Estimates, from a fitted model

For the model, CoC gets an ML-estimated phononic thermal conductivity of 24 W/mK.
For the model, Mn0.0648V0.7452CoSb gets an ML-estimated phononic thermal conductivity of 0.9 W/mK.
For the model, ScGeBi3Te7 gets an ML-estimated phononic thermal conductivity of 0.32 W/mK.